Wherever a method is named below, the value is a machine-learned estimate of what it would give, not a calculation or measurement. Some random noise has been added.

Within the ML-HSE06 approximation, the interstitial detachment energy (cost of moving the added interstitial far from the cluster, all species neutral) for the complex formed when a single Cl interstitial joins the dopant-decorated vacancy GeV in diamond cubic silicon (Fd-3m) takes the value 4.0 eV.
Going by ML-r²SCAN, the interfacial segregation energy (energy at the preferred interface site, taking the semiconductor interior as zero) for an interstitial Al atom at the interface that silicon(100) forms with Hf$_{3}$Si$_{2}$ (remark: an idealized interface) should be about -1.7 eV.
Within the ML-r2SCAN+rVV10 approximation, the relaxed work of adhesion for an interface holding 1.4e15 H atoms per square centimetre between titanium nitride (001) and divanadium carbide (110) (ζ-Fe2N type) (remark: this method has passed no lab check, and failed one on pairs that react) takes the value 1.6 J m-2.
Using ML-HSE06, we find that the pairing energy for neutral pair from neutral constituents (isolated defects minus complex) for a vacancy of S next to Bi on Zn's site in zinc-blende ZnS (F-43m) is about 2.63 eV.
In ML-r²SCAN, the relaxed separation work associated with gold(111) on aluminum fluoride (01$\bar{1}$2) (rhombohedral trifluoride type) with 1.3e15 Cl atoms per square centimetre trapped beneath the film (remark: not checked against measurements) is about 0.2 J m-2.
According to ML-r²SCAN, the interfacial dopant segregation energy for substitutional Sn on the Si site in the interfacial region of RhBi/silicon(100) (remark: an idealized interface) equals about -0.23 eV.
According to ML-r²SCAN, the interfacial work of separation (both surfaces relaxed, impurity retained by the one that binds it more strongly) for cobalt aluminide (110) on tantalum nitride (11$\bar{2}$0) (ε-TaN structure) with 0.29 ML of N trapped beneath the film (remark: not checked against measurements) equals 0.82 J m-2.
At the ML-r²SCAN level, the film-substrate work of separation (including relaxation, with the impurity remaining on the surface where it is more stable) for antimony(0001) on hafnium oxide ($\bar{1}$11) (baddeleyite structure) with B at 1.50 monolayer coverage between them (remark: not checked against measurements) is 0.0 J m-2.
[ML-HSE06] The trapping energy (energy released when the neutral cluster binds one more neutral interstitial) for a complex of one vacancy and one Al on adjoining lattice sites in Si after capturing an interstitial Ru atom is 3.34 eV.
In ML-HSE06, the pair binding energy (neutral charge states, negative if unbound) associated with 1L-MoTe$_{2}$ with the Pt-on-Te substitution sitting right next to a vacancy left by a missing Mo atom is about 1.9 eV.
[ML-HSE06] The neutral-interstitial binding energy for diamond-cubic Ge (Fd-3m, cubic) containing a single Mo interstitial attached to the dopant-decorated vacancy P3V is 3.40 eV.
For a single Zn interstitial attached to the dopant-decorated vacancy Se4V in silicon (Si), we find the ML-HSE06 interstitial trapping energy (energy before capture minus energy after, neutral charge states throughout) to be 0.75 eV.
The ML-HSE06 number for the trap binding energy (last interstitial only, all species neutral, positive if trapped) of one Mn atom in an interstitial position bound to a monovacancy with two N substituted in its first shell in Si-I is 1.9 eV.
Entry for the molybdenum(110)/zirconium nitride (110) (rock salt type) interface after the addition of O impurities at 6.8e14 cm⁻² (remark: this method has passed no lab check, and failed one on pairs that react): ML-r2SCAN+rVV10 work of separation (relaxed, with the impurity staying on whichever surface gives the lower energy) = 1.7 J m-2.
The impurity-modified work of separation for the cobalt(0001)/disilicon dinitride oxide (110) (sinoite type) junction incorporating Mn at 5.3 atoms per nm² (remark: not checked against measurements), according to ML-r²SCAN, is about 2.2 J m-2.
